Estimated by a model fitted to DFT

Compound  Functional  Remark  Work of separation [J/m²]
Fm-3m ErAs(100) on Pmmn Cu3Al(021)  ML-estimated r²SCAN+rVV10  -  1.92
P4_12_12 Ti5Si4(001) grown on P4/mmm NbRu(110)  ML-estimated r²SCAN+rVV10  -  4.25
Pm-3m LaPd3(100) grown on P2_1/c Ba2Bi2O5(011)  ML-estimated r²SCAN+rVV10  this method failed a lab check: work of separation  1.3
P4/mmm NbIr(101) grown on Fm-3m Cu(111)  ML-estimated r²SCAN+rVV10  -  3.61
Immm LiC(101) grown on Fm-3m LiBr(100)  ML-estimated r²SCAN+rVV10  -  0.38
Pm-3m TmMg(100) on Fm-3m TaN(100)  ML-estimated r²SCAN+rVV10  -  2.53
C2/m Pt3Si(110) grown on Fm-3m NaCl(100)  ML-estimated r²SCAN+rVV10  this method failed a lab check: work of separation  0.48
Im-3m Cs(110) grown on Fm-3m Th(111)  ML-estimated r²SCAN+rVV10  -  0.44
Fm-3m CoSi2(111) grown on R-3c Zr3O(0001)  ML-estimated r²SCAN+rVV10  -  4.12
P2_1/c Co2Al9(001) grown on Pm-3m BaZrO3(100)  ML-estimated r²SCAN+rVV10  this method failed a lab check: work of separation  1.83
Pm-3m CsPbCl3(100) grown on Aem2 Bi2TeO5(100)  ML-estimated r²SCAN+rVV10  -  0.38
Pmn2_1 Ag3PSe4(010) grown on I4_122 CdAs2(100)  ML-estimated r²SCAN+rVV10  -  0.56
P-3m1 SrMg2Bi2(0001) grown on P6_3/mmc K3Sb(0001)  ML-estimated r²SCAN+rVV10  -  0.61
Fm-3m Au(111) grown on Fm-3m Li2O(111)  ML-estimated r²SCAN+rVV10  this method failed a lab check: work of separation  0.61
P6_3/mmc AuSn(10-10) grown on C2/m CoGe(001)  ML-estimated r²SCAN+rVV10  -  2.4
P4/nmm ZrS(001) grown on P6_3mc AlN(10-10)  ML-estimated r²SCAN+rVV10  this method failed a lab check: work of separation  0.75
I4/mmm Pt2Si(101) on R-3m NaInSe2(11-20)  ML-estimated r²SCAN+rVV10  this method failed a lab check: work of separation  1.25
I4_1md NbAs(001) grown on P2_12_12_1 GeF2(100)  ML-estimated r²SCAN+rVV10  this method failed a lab check: work of separation  2.2
Immm V3B4(001) grown on I4_1md NbP(101)  ML-estimated r²SCAN+rVV10  -  4.08
P6_322 Ni3N(11-21) grown on Pnma TiB(001)  ML-estimated r²SCAN+rVV10  -  5.12
P3112 V6C5(0001) on F-43m GaSb(111)A  ML-estimated r²SCAN+rVV10  this method failed a lab check: work of separation  1.85
Pm-3m TbZn(110) grown on P6_3/mmc NiAs(10-11)  ML-estimated r²SCAN+rVV10  -  2.92
P6/mmm YCo5(0001) on Pm-3m CsAu(110)  ML-estimated r²SCAN+rVV10  this method failed a lab check: work of separation  1.49
Fm-3m ThSe(100) grown on Fm-3m InTe(100)  ML-estimated r²SCAN+rVV10  -  1.62